{"formula": "orthorhombic CsLa2LiSe4", "sg": "Pmn2_1, orthorhombic", "xc": "ML-HSE06", "predicted band gap [eV]": 2.72}
{"formula": "Co(0001)/PbF2(110)", "xc": "ML-r²SCAN+rVV10 with HSE06 band edges", "electron injection barrier [eV]": 2.31}
{"formula": "GaAs0.4375Sb0.5625/Al0.1875Ga0.8125As0.5625Sb0.4375 interface, strained to InP (001)", "xc": "ML-HSE06+SOC", "remark": "this method failed a lab check", "conduction band lineup (second layer measured from the first layer) [eV]": 0.08}
{"formula": "orthorhombic CaGaMgPt", "sg": "Amm2, orthorhombic", "xc": "ML-r²SCAN", "predicted band gap [eV]": 0.00}
{"formula": "cubic InPt3(211) surface", "sg": "Pm-3m, cubic", "xc": "ML-PBEsol", "surface energy σ [J/m^2]": 1.77}
{"formula": "triclinic nickel oxalate(100) surface", "sg": "P-1, triclinic", "xc": "ML-r²SCAN", "surface energy σ [J/m^2]": 0.25}
{"formula": "InGa3(FeO3)4", "sg": "R-3", "xc": "ML-r²SCAN+rVV10, averaged at 300 K", "average hole effective mass [m_0]": 4.2}
{"formula": "orthorhombic GaGeP8Pd6Rh6", "sg": "Pmma, orthorhombic", "xc": "ML-r²SCAN", "E_f [eV/atom]": -0.60}
{"formula": "monoclinic AsSe2", "sg": "C2, monoclinic", "case": "substitutional F impurity at the Se site", "xc": "ML-HSE06", "remark": "further charges may be stable", "charge-state transition level (-/0) referenced to the VBM [eV]": 1.20}
{"formula": "Pu5Cl3O3F5", "sg": "Pm", "xc": "ML-HSE06", "predicted band gap [eV]": 0.25}
{"formula": "MgGeN2(010) (Pna2_1)/NbSb2(20-1) (C2/m) stack", "xc": "ML-r²SCAN+rVV10", "remark": "this method failed a lab check", "work of separation (WoS) [J/m^2]": 1.23}
{"formula": "tetragonal Ca2O4Ti", "sg": "P4_322, tetragonal", "case": "Ti/Ca site exchange, charge: 0", "xc": "ML-r²SCAN", "ΔE for site exchange of a nearby atom pair [eV]": 1.84}
{"formula": "monoclinic ClNa2O2", "sg": "C2/m, monoclinic", "xc": "ML-r²SCAN", "E_f [eV/atom]": -1.37}
{"formula": "bilayer MnO", "xc": "ML-r²SCAN+rVV10", "remark": "this method failed a lab check", "reversible work of separation per unit interface area [J/m^2]": 0.434}
{"formula": "glassy 50.4Al2O3-25.6SiO2-24.1PbO (mol%)", "xc": "ML-r²SCAN", "remark": "a learned potential made the glass", "static dielectric constant": 9.2}
{"formula": "trigonal BeCuP2Tb", "sg": "P3m1, trigonal", "case": "at 300 kelvin", "xc": "ML-r²SCAN", "isotopically pure lattice thermal conductivity [W m-1 K-1]": 6.0}